Estimates for ideal, clean interfaces

surrogate r2SCAN+rVV10 run on NbAs(101) grown on MgB2(10-11) finished: work of interfacial separation = 2.06 J/m2
surrogate r2SCAN+rVV10 run on Os(0001) grown on Rb2S(111) (remark: this method failed a lab check: work of separation) finished: work of interfacial separation = 0.54 J/m2
surrogate r2SCAN+rVV10 run on TiIr3(110) grown on LaRh2(110) finished: work of interfacial separation = 4.87 J/m2
surrogate r2SCAN+rVV10 run on TaS3(10-2) grown on Rh2P(111) finished: work of interfacial separation = 1.13 J/m2
surrogate r2SCAN+rVV10 run on Fm-3m SrTe(100) on Fm-3m HgF2(111) finished: work of interfacial separation = 1.38 J/m2
surrogate r2SCAN+rVV10 run on Mg2Sn(111) grown on Cu2CdGeSe4(001) finished: work of interfacial separation = 0.75 J/m2
surrogate r2SCAN+rVV10 run on Cu6Sn5(100) grown on K2SnCl6(110) (remark: this method failed a lab check: work of separation) finished: work of interfacial separation = 0.35 J/m2
surrogate r2SCAN+rVV10 run on Gd2BiO2(001) grown on HoS(100) finished: work of interfacial separation = 2.02 J/m2
surrogate r2SCAN+rVV10 run on Fm-3m Au(100) on Ia-3 Tm2O3(110) (remark: this method failed a lab check: work of separation) finished: work of interfacial separation = 1.07 J/m2
surrogate r2SCAN+rVV10 run on ZrGe2(010) grown on Pt(100) finished: work of interfacial separation = 4.48 J/m2
surrogate r2SCAN+rVV10 run on Zr3AlN(010) grown on Nb3B4(001) finished: work of interfacial separation = 4.61 J/m2
surrogate r2SCAN+rVV10 run on Ti5Si3(10-10) grown on NbPd3(001) finished: work of interfacial separation = 4.52 J/m2
surrogate r2SCAN+rVV10 run on P4mm PbTiO3(100) on Pnma Sb2Se3(100) finished: work of interfacial separation = 0.43 J/m2
surrogate r2SCAN+rVV10 run on Pm-3m ScPt(110) on I4/mcm CuAl2(110) finished: work of interfacial separation = 2.65 J/m2
surrogate r2SCAN+rVV10 run on HgCdTe2(100) [zincblende (110)] grown on Pb2O3(100) finished: work of interfacial separation = 0.42 J/m2
surrogate r2SCAN+rVV10 run on NdZn(110) grown on Sc2S3(001) (remark: this method failed a lab check: work of separation) finished: work of interfacial separation = 1.62 J/m2
surrogate r2SCAN+rVV10 run on CrSb(10-10) grown on SnO(001) (remark: this method failed a lab check: work of separation) finished: work of interfacial separation = 0.36 J/m2
surrogate r2SCAN+rVV10 run on VC(001)–Cu(111) interface (remark: this method has passed no lab check, and failed one on pairs that react) finished: work of separation (WoS) = 2.45 J/m2
surrogate r2SCAN+rVV10 run on Pnnm Bi2O2S(011) on Amm2 BaTiO3(100) finished: work of interfacial separation = 1.05 J/m2
surrogate r2SCAN+rVV10 run on MgAu(100) grown on tetragonal YSi2(101) finished: work of interfacial separation = 2.2 J/m2
surrogate r2SCAN+rVV10 run on I4/mcm CoSn2(110) on Fm-3m Cu(111) finished: work of interfacial separation = 2.15 J/m2
surrogate r2SCAN+rVV10 run on Pr2O2Te(101) grown on GdTaO4(010) finished: work of interfacial separation = 0.74 J/m2
surrogate r2SCAN+rVV10 run on YVO4(100) grown on cubic GeTe(111) finished: work of interfacial separation = 0.38 J/m2
surrogate r2SCAN+rVV10 run on YRh2(100) grown on Al(110) finished: work of interfacial separation = 3.95 J/m2
surrogate r2SCAN+rVV10 run on TaSi2(10-10) grown on SnO2(100) (remark: this method failed a lab check: work of separation) finished: work of interfacial separation = 3.05 J/m2
surrogate r2SCAN+rVV10 run on Mo3B2(201) grown on PtAs2(110) (remark: this method failed a lab check: work of separation) finished: work of interfacial separation = 3.09 J/m2
surrogate r2SCAN+rVV10 run on Os(10-10) grown on CoB(110) finished: work of interfacial separation = 5.1 J/m2
surrogate r2SCAN+rVV10 run on hexagonal Co(0001) grown on Nb3S4(11-20) finished: work of interfacial separation = 1.94 J/m2
surrogate r2SCAN+rVV10 run on TaN(10-10) (P-62m) grown on NdSe(100) finished: work of interfacial separation = 2.52 J/m2
surrogate r2SCAN+rVV10 run on Pm-3m TbZn(100) on P63/mmc Ti2InN(0001) finished: work of interfacial separation = 3.48 J/m2
surrogate r2SCAN+rVV10 run on I4/mcm CoSn2(110) on P21/c Co2Al9(001) finished: work of interfacial separation = 2.16 J/m2
surrogate r2SCAN+rVV10 run on ThNi2(0001) grown on Pd4S(110) finished: work of interfacial separation = 4.05 J/m2